Estimates, from a fitted model

For each compound: ML-estimated Debye temperature θ_D [K]; ML-estimated highest phonon frequency [cm⁻¹]; ML-estimated energy of formation [eV/atom]; ML-estimated room-temperature thermal conductivity [W/(m K)]; ML-estimated mean atomic volume [Å³]
ordered Cs1.5Rb0.5S = 127 160 -1.27 0.68 40.1
Au0.82Al0.18 = 148 210 -0.18 36.5 16.48
V1.5Fe0.5 (Pm-3m) = 507 330 -0.13 25.3 12.89
Mn0.2CW1.8Ge = 384 670 -0.04 13.2 13.13
V3Ni = 484 330 -0.16 12.1 13.01
AgSeO4·H2O = 253 2200 -0.70 2.19 11.82
ScB2Ru3 = 450 630 -0.51 23.1 12.30
ZrNi0.25Co0.75 = 311 230 -0.41 17.4 16.39